- La4TeWO12 (I-4m2): ML-r2SCAN average linear thermal expansion coefficient at 300 K 5.9 ppm/K
- monoclinic Cd₂Cs₂O₃ (P2₁/m): ML-r2SCAN average linear thermal expansion coefficient at 300 K 17.1 ppm/K
- hexagonal GaTe (gallium(II) telluride) (P6₃/mmc): ML-r2SCAN+rVV10 average linear thermal expansion coefficient at 300 K 10.2 ppm/K
- hexagonal SnRh₃ (P6₃/mmc): ML-r2SCAN, quasi-harmonic to first order r2SCAN-calculated average linear thermal expansivity at T = 300 K 10.7 ppm/K
- monoclinic Rh₄Gd₂Si₆O₂₁ (C2/m): ML-r2SCAN, quasi-harmonic to first order r2SCAN-calculated average linear thermal expansivity at T = 300 K 3.4 ppm/K
- monoclinic Zn₆Ti₂₁Ta₃Si₈O₄₂ (P2₁): ML-r2SCAN+U average linear thermal expansion coefficient at 300 K 5.8 ppm/K
- rhombohedral ZrF₃B₂ (R3m): ML-r2SCAN average linear thermal expansion coefficient at 300 K 11.0 ppm/K
- tetragonal ZnSc (P4/mmm): ML-r2SCAN average linear thermal expansion coefficient at 300 K 13.2 ppm/K